At the ML-r2SCAN with HSE06 band edges level, Gd on H-terminated diamond(001) (remark: this method failed a lab check; 4f levels left out) shows a Schottky barrier to the valence band of 1.41 eV.
According to ML-r2SCAN with HSE06 band edges, a BeCo contact on β-Ga$_2$O$_3$ (001) (remark: this method failed a lab check) has a Schottky barrier to the valence band of 4.23 eV.
According to ML-r2SCAN with HSE06 band edges, MoPt2Si3 on diamond(111) (remark: this method failed a lab check) has a Schottky barrier to the valence band of 0.88 eV.
According to ML-r2SCAN with HSE06 band edges, a NbPd$_3$ contact on diamond (110) (remark: this method failed a lab check) has a Schottky barrier to the valence band of 1.09 eV.
At the ML-r2SCAN with HSE06 band edges level, TiGe2 on ZnO(10-10) (remark: this method failed a lab check) shows a Schottky barrier to the valence band of 2.77 eV.
At the ML-r2SCAN with HSE06 band edges level, a TiGa$_3$ contact on Si (100), with La segregated at the interface (remark: this method failed a lab check) shows a Schottky barrier to the valence band of 0.87 eV.
According to ML-r2SCAN with HSE06 band edges, a MoAl$_5$ contact on GaN (0001) (remark: this method failed a lab check) has a Schottky barrier to the valence band of 2.56 eV.
At the ML-r2SCAN with HSE06 band edges level, an Ir$_2$Si contact on SiGe (100) (remark: this method failed a lab check) shows a Schottky barrier to the valence band of 0.20 eV.
At the ML-r2SCAN with HSE06 band edges level, a Pd$_2$B contact on c-BN (001) (remark: this method failed a lab check) shows a Schottky barrier to the valence band of 2.85 eV.
At the ML-r2SCAN with HSE06 band edges level, a CoAs contact on H-terminated diamond (111) (remark: this method failed a lab check) shows a Schottky barrier to the valence band of 0.42 eV.
At the ML-r2SCAN with HSE06 band edges level, a Ti$_3$Pd$_5$ contact on GaN (10-10) (remark: this method failed a lab check) shows a Schottky barrier to the valence band of 2.50 eV.
At the ML-r2SCAN with HSE06 band edges level, Ni2Si on AlGaN2(000-1) (remark: this method failed a lab check) shows a Schottky barrier to the valence band of 2.51 eV.
At the ML-r2SCAN with HSE06 band edges level, a La$_3$Sn$_7$ contact on GaAs (110) (remark: this method failed a lab check) shows a Schottky barrier to the valence band of 0.60 eV.
According to ML-r2SCAN with HSE06 band edges, MoIr3 on c-BN(001) (remark: this method failed a lab check) has a Schottky barrier to the valence band of 2.36 eV.
At the ML-r2SCAN with HSE06 band edges level, a Nb$_3$Pb contact on AlGaN$_2$ (000-1) (remark: this method failed a lab check) shows a Schottky barrier to the valence band of 2.29 eV.
At the ML-r2SCAN with HSE06 band edges level, a V$_3$Si contact on H-terminated diamond (110) (remark: this method failed a lab check) shows a Schottky barrier to the valence band of 0.36 eV.